{"formula": "amorphous Si78B22 oxynitride with 21% N", "xc": "ML-r²SCAN+rVV10", "remark": "a learned potential made the glass", "formation energy [eV/atom]": -2.41}